Rough figures, taken from calculations and perturbed at random

* zinc-blende ZnSe (#216), V$_{Zn}$-In$_{Zn}$ associate: approximate HSE (remark: the host may rearrange around In_Zn–v_Zn(+1)) E$_{bind}$ for (In$_{Zn}$-V$_{Zn}$)$^{+}$ formed from In$_{Zn}^{+}$ + V$_{Zn}^{0}$ (> 0 is attractive) 0.64 eV
* HfZrO4 (Pc), Sr on Hf's site next to W on Hf's site, an ordered alloy: approximate HSE E$_{bind}$ for (Sr$_{Hf}$-W$_{Hf}$)$^{3-}$ formed from Sr$_{Hf}^{2-}$ + W$_{Hf}^{-}$ (> 0 is attractive) -0.4 eV